Task: estimate the ML-r2SCAN result for an amorphous SiO₂/HfO₂ stack with an oxide layer whose cations are 50% europium and 50% lanthanum at a combined areal density of 3.6×10¹⁴ cm⁻² (remark: a learned potential made the glass; this method failed a lab check; the HfO2 is largely crystalline).
Answer: threshold voltage shift -0.547 V

Task: estimate the ML-r2SCAN result for the amorphous SiO₂/HfO₂ interface with 10.9×10¹⁴ silicon atoms per cm² added as an oxide layer (remark: a learned potential made the glass; this method failed a lab check; the HfO2 is largely crystalline).
Answer: threshold voltage shift -0.112 V